Mo₂B(211) grown on Y₂Ti₂O₇(110) / ML-r2SCAN+rVV10 (remark: this method failed a lab check) / ideal work of separation: 1.38 J/m2
Fm-3m Th(111) on Pnma InSbS3(001) / ML-r2SCAN+rVV10 (remark: this method failed a lab check) / ideal work of separation: 2.58 J/m2
Pbcn BiVO4(010) on Pnna GeAsSe(001) / ML-r2SCAN+rVV10 (remark: this method failed a lab check) / ideal work of separation: 0.31 J/m2
AgYTe₂(101) grown on Cu₃NbSe₄(110) / ML-r2SCAN+rVV10 (remark: this method failed a lab check) / ideal work of separation: 0.69 J/m2
LaRu₂(111) grown on Fe(111) / ML-r2SCAN+rVV10 (remark: this method failed a lab check) / ideal work of separation: 3.70 J/m2
YN(100) grown on TaON(100) / ML-r2SCAN+rVV10 (remark: this method failed a lab check) / ideal work of separation: 0.99 J/m2
Ca₂Si(011) grown on Ba₃SnO(100), coincidence cell 4 / ML-r2SCAN+rVV10 (remark: this method failed a lab check) / ideal work of separation: 1.27 J/m2
Pm-3m LaZn(110) on Fd-3m LiZn(110), fit 3 / ML-r2SCAN+rVV10 (remark: this method failed a lab check) / ideal work of separation: 1.91 J/m2
InSb(110) grown on InP(100) / ML-r2SCAN+rVV10 (remark: this method failed a lab check) / ideal work of separation: 1.10 J/m2
Pd(111) grown on GaAs(111)A, coincidence cell 2 / ML-r2SCAN+rVV10 (remark: this method failed a lab check) / ideal work of separation: 2.72 J/m2
fcc Co(100) grown on SrBi₂Ta₂O₉(100) / ML-r2SCAN+rVV10 (remark: this method failed a lab check) / ideal work of separation: 1.92 J/m2
V₃Sb(100) grown on Ni₃P(110) / ML-r2SCAN+rVV10 (remark: this method failed a lab check) / ideal work of separation: 3.59 J/m2
Fm-3m CaO(100) on Pnma GeSe(001) / ML-r2SCAN+rVV10 (remark: this method failed a lab check) / ideal work of separation: 0.59 J/m2
TiIr₃(100) grown on NdZn(111) / ML-r2SCAN+rVV10 (remark: this method failed a lab check) / ideal work of separation: 4.18 J/m2
F-43m ZnS(110) on P42/mnm RuO2(110) / ML-r2SCAN+rVV10 (remark: this method failed a lab check) / ideal work of separation: 0.85 J/m2
TiCoSb(110) grown on LaH₂(111) / ML-r2SCAN+rVV10 (remark: this method failed a lab check) / ideal work of separation: 2.02 J/m2
P63/mmc Nb2AlC(10-10) on Fm-3m CsF(100) / ML-r2SCAN+rVV10 (remark: this method failed a lab check) / ideal work of separation: 0.53 J/m2
MnTiO₃(10-14) grown on ScPt₃(110) / ML-r2SCAN+rVV10 (remark: this method failed a lab check) / ideal work of separation: 2.07 J/m2
monoclinic MoO₂(10-1) grown on GeSe(100) / ML-r2SCAN+rVV10 (remark: this method failed a lab check) / ideal work of separation: 0.38 J/m2
MgGeN₂(010) grown on MoSe₂(0001) / ML-r2SCAN+rVV10 (remark: this method failed a lab check) / ideal work of separation: 0.40 J/m2
Cmcm ZrSi2(010) on Pbam Bi2Al4O9(010) / ML-r2SCAN+rVV10 (remark: this method failed a lab check) / ideal work of separation: 1.61 J/m2
YSe(100) grown on CeO₂(111) / ML-r2SCAN+rVV10 (remark: this method failed a lab check) / ideal work of separation: 2.05 J/m2
BaZnF₄(010) grown on RbSmSe₂(10-11) / ML-r2SCAN+rVV10 (remark: this method failed a lab check) / ideal work of separation: 0.46 J/m2
cubic SrZrO₃(100) grown on LaS(100) / ML-r2SCAN+rVV10 (remark: this method failed a lab check) / ideal work of separation: 1.62 J/m2
LuPd(110) grown on TiN(100) / ML-r2SCAN+rVV10 (remark: this method failed a lab check) / ideal work of separation: 1.82 J/m2
LaSn₃(110) grown on KAgO(101) / ML-r2SCAN+rVV10 (remark: this method failed a lab check) / ideal work of separation: 1.00 J/m2
Ti₂GaN(0001) grown on Mg₄Ta₂O₉(0001) / ML-r2SCAN+rVV10 (remark: this method failed a lab check) / ideal work of separation: 1.40 J/m2
WC(10-10) grown on SrY₂O₄(001), coincidence cell 2 / ML-r2SCAN+rVV10 (remark: this method failed a lab check) / ideal work of separation: 1.35 J/m2
orthorhombic BaTiO₃(010) grown on SnF₃(111) / ML-r2SCAN+rVV10 (remark: this method failed a lab check) / ideal work of separation: 1.13 J/m2
Hf₃Al₃C₅(0001) grown on FeF₂(101) / ML-r2SCAN+rVV10 (remark: this method failed a lab check) / ideal work of separation: 2.20 J/m2
BeO(10-10) grown on LiB₃O₅(100) / ML-r2SCAN+rVV10 (remark: this method failed a lab check) / ideal work of separation: 0.80 J/m2
Pnnm NiSb2(010) on Pm-3m AuZn(100) / ML-r2SCAN+rVV10 (remark: this method failed a lab check) / ideal work of separation: 1.63 J/m2